These notes report only estimates from a machine-learned model of what the named methods would give, not calculations or measurements. Some random noise has been added.

The defect-pair binding energy that ML-estimated HSE06 assigns to a single Cr interstitial and the Na interstitial on neighbouring sites in silicon (remark: all defects neutral) is 1.0 eV.
For reference, the ML-estimated r2SCAN relaxed work of separation (cost per unit area of detaching the film, with the impurity on the more favourable face) for a layer of Au(111) on a substrate of rutile-type RuO2(100) with Zr at a coverage of 3/4 ML sandwiched between them (remark: not checked against measurements) is about 1.2 J/m2.
When the Sn(100)-on-SrO(110) (rock salt structure) interface carrying a sheet density of 7.1e14 O atoms per cm² (remark: this method failed a lab check: a work of adhesion's change between two substrates) is treated with ML-estimated r2SCAN+rVV10, the work of adhesion (energy per area to part the interface into relaxed surfaces, leaving the impurity where the energy is lower) is 1.85 J/m².
The defect binding energy (pair and separate parts all uncharged, positive means bound) that ML-estimated HSE06 assigns to Li at a site normally held by Si and a single Pt atom replacing Si on neighbouring sites in silicon is 0.8 eV.
The interstitial trapping energy (energy before capture minus energy after, neutral charge states throughout) for one C atom in an interstitial position added to a vacancy decorated with four Bi on adjacent substitutional sites in silicon, according to ML-estimated HSE06, is 0.72 eV.
For reference, the ML-estimated HSE06 pairing energy (isolated neutral defects minus neutral pair, positive if bound) for a defect pair in HfSiO4 (I41/amd) with an interstitial S atom next to the H_O substitutional defect is 3.77 eV.
For the N_i defect paired with one Ru atom in place of a host Si atom at nearest-neighbour distance in ZrSiO4 (remark: all defects neutral), ML-estimated HSE06 gives the defect-defect binding energy as 2.64 eV.
Density functional theory with ML-estimated r2SCAN puts the segregation energy (best interface site versus semiconductor bulk, negative values favour pile-up) for interstitial Mn sitting between the CoSi2 (fluorite type) film and the Si(111) surface (remark: an idealized interface) at -2.8 eV.
Note that the ML-estimated HSE06 pair binding strength (energy by which the neutral pair lies below its separate neutral constituents) for Ge (Fd-3m) with P substituting for Ge sitting right next to the Nb interstitial is 0.8 eV.
With the ML-estimated HSE06 functional, the interstitial trapping energy (energy before capture minus energy after, neutral charge states throughout) for silicon containing Au at an interstitial site attached to the dopant-decorated vacancy Al3V works out to 4.5 eV.
The table lists the ML-estimated r2SCAN best-site segregation energy (interface minus semiconductor interior) for Sb occupying one Si site where LaGe (relaxed from COD 7222537) meets Si(001) (remark: an idealized interface) as -1.32 eV.
ML-estimated r2SCAN predicts the minimum segregation energy (interface minus semiconductor interior, at the most favourable site) for an interstitial vanadium atom at the buried interface of GdSi2 (ThSi2 type)-covered Si(110) (remark: an idealized interface) to be -2.72 eV.
In the ML-estimated HSE06 description of Si containing an extra Fe atom between lattice sites attached to the vacancy-centred C4V cluster, the sequential binding energy (energy with which the preformed neutral cluster holds one further neutral interstitial) is about 1.7 eV.
Question: For one Cr atom in an interstitial position adjacent to the Br_N substitutional defect in wurtzite GaN (remark: all defects neutral), what is the binding energy in ML-estimated HSE06? Answer: 0.2 eV.
We consider an extra Zn atom between lattice sites bound to a vacancy whose nearest neighbours include four Ga in germanium, for which the ML-estimated HSE06 capture energy (drop in energy on adding one neutral interstitial to the neutral cluster) is 3.1 eV.
For the B interstitial at the boundary between Si(001) and a film of Zr5Ge3 (Mn5Si3 type) (remark: an idealized interface), ML-estimated r2SCAN gives the solute segregation energy (energy with the dopant at its preferred interface site less that with it in the semiconductor) as -3.86 eV.
